| Compound | Space group | Case | Method | Result |
|---|---|---|---|---|
| Cr | Im$\bar{3}$m | dilute Ag solute | ML-r2SCAN meta-GGA | ΔH$_{sol}$ (elemental solute reference) 1.9 eV |
| N20H8F6O6 | P-1 | - | ML-r²SCAN+rVV10 | m$_{h}$ 14 m_0 |
| ScGa$_{3}$ on ZnTe (001) | - | - | ML-r2SCAN meta-GGA | specific interfacial energy 0.2 J/m^2 |
| Cu$_{2}$Be$_{12}$Lu$_{3}$La (210) surface | F$\bar{4}$3m | - | ML-r2SCAN meta-GGA | γ$_{surf}$ 1.7 J/m^2 |